Task: estimate the ML-DFT (r2SCAN) result for a neutral Ti monovacancy (VTi) in AgCu3TiTe4 (P-43m) (Ti-rich).
Answer: formation enthalpy 3.65 eV

Q: What does ML-DFT (r2SCAN) give for Ti61Ga18Zr21 glass (remark: a learned potential made the glass; the modulus is about 15% above a fully relaxed glass's)?
A: The tensile modulus is 95 GPa.

Q: What does ML-r2SCAN+rVV10 with HSE06 band edges give for Fd-3m La2Zr2O7 (110)/Pnma CsPbBr3 (010)?
A: The valence-band edge of La2Zr2O7 above that of CsPbBr3 is -1.93 eV.

Task: estimate the ML model of the study of adsorption in HSE06+D4 (starting from r2SCAN's structures) result for the (11-20) face of zinc metagermanate (R-3).
Answer: ΔE_ads(OH) at the HSE06-D4 level 1.50 eV

Task: estimate the ML-r2SCAN with HSE06's shift result for amorphous 91GeO2-9TiO2 (mol%) (remark: a learned potential made the glass; this method failed a lab check).
Answer: estimated Tauc bandgap Eg 5.01 eV

Q: What does ML-r2SCAN with hybrid band edges give for amorphous Lu2O3 on InGaP2 (remark: a learned potential made the glass; this method failed a lab check)?
A: The conduction-band edge of Lu2O3 above that of InGaP2 is 1.65 eV.

Task: estimate the ML-hybrid DFT (HSE06) result for a Cd substitutional on Ag (CdAg) in CsAg5Te3 (P42/mnm) (remark: further charges may be stable).
Answer: (0/+) thermodynamic transition level above the valence band edge 0.52 eV

Task: estimate the ML-DFT (r2SCAN) result for amorphous 75SiO2-21.2B2O3-3.8Al2O3 (mol%) (remark: a learned potential made the glass).
Answer: dielectric constant κ (static) 3.74

Task: estimate the ML-DFT (r2SCAN) result for the (40-41) face of Y4GaC2Bi (P-6m2).
Answer: γ_surf 1.03 J/m^2

Task: estimate the ML-DFT (r2SCAN) result for Y6Ni2Rh (Immm).
Answer: estimated energy band gap 0.00 eV

Task: estimate the ML-DFT (r2SCAN) result for lithium orthoniobate (I-43m).
Answer: average linear thermal expansion coefficient at room temperature 19.4 ppm/K

Task: estimate the ML-HSE06+SOC result for the GaPSb (Sb fraction 0.5)–AlGaAs (Al fraction 0.1875) heterointerface grown on GaP0.9375Sb0.0625(001) (remark: this method failed a lab check).
Answer: conduction-band edge of Al0.1875Ga0.8125As above that of GaP0.5Sb0.5 0.16 eV

Q: What does ML-DFT (r2SCAN) give for Nb8SnC4 (C2/m)?
A: The ρ(300 K) is 75 micro-ohm cm.

Q: What does ML-r2SCAN+rVV10 give for amorphous Nb55Zr45 oxide (remark: a learned potential made the glass)?
A: The tensile modulus is 98 GPa.

Task: estimate the ML-r2SCAN+rVV10 result for HfMg2Ti2N2 (P4).
Answer: rigidity modulus 75 GPa

Task: estimate the ML-r2SCAN+rVV10 result for amorphous 78.6SnO2-11.9In2O3-7.1Ga2O3-2.4ZnO (mol%) (remark: a learned potential made the glass).
Answer: tensile modulus 125 GPa